## BiSc2F3 (Cmcm)
ML-r2SCAN+rVV10 results
plasma frequency: 2.9 eV

## trigonal Rh3Sn3Ni3Al2 (P-3, #147)
ML-r2SCAN, quasi-harmonic to first order results
direction-averaged linear expansion coefficient αL(300 K) computed with the r2SCAN functional: 11 ppm/K

## orthorhombic ZnBa2Sb2 (Cmc2_1, #36)
ML-r2SCAN and r2SCAN+rVV10 results
static εr: 19

## CaNi on amorphous HfSiO4
ML-r2SCAN meta-GGA results
remark: a learned potential made the glass
unrelaxed Wad: 2.1 J m-2

## amorphous SiO2/HfO2 interface modified by an oxide layer of 75 at.% Ba and 25 at.% Tc on a cation basis
ML-r2SCAN meta-GGA results
remark: a learned potential made the glass; this method failed a lab check; the HfO2 is largely crystalline
gate threshold voltage shift: -1.05 V

## cubic CoSi (cobalt monosilicide) (P2_13, #198), (100) surface
ML-r2SCAN meta-GGA results
electron work function: 4.6 eV

## cubic TaN (tantalum nitride) (Fm-3m, #225), (100) surface
an ML model of the study of adsorption in HSE06 (starting from r2SCAN's structures) results
energy of adsorption of COOH from the Heyd–Scuseria–Ernzerhof (HSE06) functional: -1.5 eV

## RbNaMg2H6 (P4/mmm)
ML-HSE06 hybrid DFT results
predicted band gap Eg: 3.6 eV

## Tc impurity in Au at T = 750 K
ML-r2SCAN meta-GGA results
grain boundary segregation free energy: -0.1 eV

## β-AlInO3/β-Al0.75In0.5Ga0.75O3 heterojunction, pseudomorphic on β-Al0.5In0.25Ga1.25O3(010)
an ML model of a dielectric-dependent hybrid + spin-orbit coupling results
remark: this method failed a lab check
CBM of β-Al0.75In0.5Ga0.75O3 relative to β-AlInO3: -0.1 eV

## I4_1/a SrMoO4(001)/I4/mmm Bi2O2Se(103)
ML-r2SCAN+rVV10 results
remark: this method failed a lab check
work of separation: 0.7 J m-2

## orthorhombic Al8Mo2Ca (Pbam, #55)
ML-r2SCAN meta-GGA results
rigidity modulus: 75 GPa

## SrGe deposited on ZnS(110)
ML-r2SCAN with HSE06 band edges results
remark: this method failed a lab check
Schottky barrier Φn: 0.8 eV

## BiGaAl2S6 (Cmmm), temperature: 300
ML-r2SCAN+rVV10 results
mean κ_lat at room temperature with no phonon–isotope scattering (r2SCAN phonon BTE): 2.7 W/m·K

## monoclinic AuRa2I3 (P2_1/m, #11)
ML-r2SCAN+rVV10 results
electron effective mass: 0.5 m_e

## Hf8Nb7Si6C14 (P4/mmm)
ML-r2SCAN meta-GGA results
predicted band gap Eg: 0.0 eV

## cubic ordered MnTe0.75S0.25 (P-43m, #215), manganese vacancy diffusion, ion charge: 2, path: the easiest
ML-r2SCAN+rVV10 on a learned potential's paths results
migration barrier: 0.7 eV

## tetragonal Al4GeSb2Se(102) surface (I-42m, #121)
ML-r2SCAN meta-GGA results
VBM depth below vacuum: 5.1 eV

## tetragonal Zn2HgBa3As4 (P4_2mc, #105)
ML-G0W0 with spin-orbit coupling results
predicted band gap Eg: 0.6 eV

## monoclinic ZrBaSi2O7 (P2_1/c, #14), platinum atom occupying a barium lattice site
ML-r2SCAN with HSE06 band edges results
remark: further charges may be stable
(-/0) CTL above the VBM: 3.9 eV

## orthorhombic KNa6SbMo3O15 (Aea2, #41)
ML-r2SCAN meta-GGA results
optical dielectric constant: 2.8

## rhombohedral ZrOSe(01-12) surface (R-3m, #166)
ML-r2SCAN+rVV10 results
surface energy per unit area: 0.7 J m-2

## tetragonal Zn2AuPdSr (P4/nmm, #129)
ML-r2SCAN meta-GGA results
rigidity modulus: 17 GPa

## R-3m RbLaS2(0001)/F-43m BP(110) interface
ML-r2SCAN+rVV10 with HSE06 band edges results
VBM of RbLaS2 relative to BP: 0.9 eV

## TlHfF5 (P21/c)
ML-r2SCAN meta-GGA results
mh*: 4 m_e

## SrxPb1−xZrO3 (x = 0.5)/LaGaO3 heterojunction, pseudomorphic on AgNbO3(001)
an ML model of a dielectric-dependent hybrid + spin-orbit coupling results
remark: this method failed a lab check
VBM of Sr0.5Pb0.5ZrO3 relative to LaGaO3: 1.0 eV

## rhombohedral InSc3S6 (R3, #146), indium-on-scandium antisite defect, at the chemical potential limit most favorable to the defect
ML-r2SCAN with HSE06 band edges results
remark: further charges may be stable
formation energy for EF in the middle of the band gap: 0.0 eV

## P6_422 TaSi2(10-10)/P4_2/mnm V8N(210)
ML-r2SCAN+rVV10 results
remark: this method failed a lab check
work of separation: 5.2 J m-2

## monoclinic Pb3Al2La2 (C2/m, #12)
ML-r2SCAN, quasi-harmonic to first order results
direction-averaged linear expansion coefficient αL(300 K) computed with the r2SCAN functional: 15 ppm/K

## CrTiSe2 (P-3m1)
ML-r2SCAN meta-GGA results
plasma frequency: 2.0 eV

## tetragonal ScAgSe2 (I4_1/amd, #141), neutral selenium monovacancy, selenium-rich environment
ML-r2SCAN meta-GGA results
E_f: 2.4 eV

## orthorhombic Zn2MgS3 (Cmc2_1, #36), zinc interstitial, at the chemical potential limit most favorable to the defect
ML-r2SCAN+rVV10 with HSE06 band edges results
remark: further charges may be stable
formation energy for EF in the middle of the band gap: 2.0 eV